Compound, Theory, Remark, Work of separation [J/m²]
"orthorhombic ZrPtGe(001)/orthorhombic Si2N2O(010), coincidence cell 3", ML-r²SCAN+rVV10, this method failed a lab check, 2.4
"orthorhombic YAlO3(110)/tetragonal CuAlSe2(110), coincidence cell 3", ML-r²SCAN+rVV10, this method failed a lab check, 1.4
Pm-3n V3Sb(100) on Fd-3m TiW(110) [bcc (110)], ML-r²SCAN+rVV10, this method failed a lab check, 4.4
Cmc21 Bi2SiO5(110) on Fm-3m RbF(100), ML-r²SCAN+rVV10, this method failed a lab check, 0.6
tetragonal W2B(101)/tetragonal ZrO2(100), ML-r²SCAN+rVV10, this method failed a lab check, 2.3
fcc Pt(110)/SiO2(110) (I-42d), ML-r²SCAN+rVV10, this method failed a lab check, 1.7
P42/mnm TiO2(110) on P-62m Pd2Ge(10-10), ML-r²SCAN+rVV10, this method failed a lab check, 1.0
"tetragonal CuGaS2(110)/cubic PbTe(110), coincidence cell 2", ML-r²SCAN+rVV10, this method failed a lab check, 0.4
tetragonal Sn(110)/hexagonal NiSb(10-10), ML-r²SCAN+rVV10, this method failed a lab check, 1.3
monoclinic BiVO4(010)/cubic KZnF3(100), ML-r²SCAN+rVV10, this method failed a lab check, 1.0
fcc Rh(100)/half-Heusler LiAlSi(110), ML-r²SCAN+rVV10, this method failed a lab check, 4.4
P63mc AlN(10-10) on I-42m Cu2HgSiTe4(001), ML-r²SCAN+rVV10, this method failed a lab check, 0.9
tetragonal TaP(001)/tetragonal NbAs(001), ML-r²SCAN+rVV10, this method failed a lab check, 5.1
orthorhombic PtGe2(101)/chalcopyrite CuAlTe2(110), ML-r²SCAN+rVV10, this method failed a lab check, 1.0
Fd-3m ZnGa2O4(100) on P63/mmc C(0001), ML-r²SCAN+rVV10, this method failed a lab check, 0.4
F-43m InAs(110) on Imma MgGa7(010), ML-r²SCAN+rVV10, this method failed a lab check, 1.1
hexagonal PtSn(10-11)/trigonal HfSe2(0001), ML-r²SCAN+rVV10, this method failed a lab check, 0.8
cubic NaCl(100)/tetragonal Rb2HgO2(001), ML-r²SCAN+rVV10, this method failed a lab check, 0.2
"monoclinic Cu2GeSe3(010)/orthorhombic LiC(101), coincidence cell 3", ML-r²SCAN+rVV10, this method failed a lab check, 0.6
I41/amd GdVO4(100) on Pnma Ca2Si(100), ML-r²SCAN+rVV10, this method failed a lab check, 1.1
orthorhombic TiSi(001)/cubic Ca3BiN(110), ML-r²SCAN+rVV10, this method failed a lab check, 1.3
tetragonal Dy2O2Te(103)/hexagonal Si3N4(11-20), ML-r²SCAN+rVV10, this method failed a lab check, 2.1
Im-3m Fe(111) on Pm-3m CsPbF3(100), ML-r²SCAN+rVV10, this method failed a lab check, 1.1
hexagonal MoS2(0001)/tetragonal Cu2CdGeSe4(001), ML-r²SCAN+rVV10, this method failed a lab check, 0.4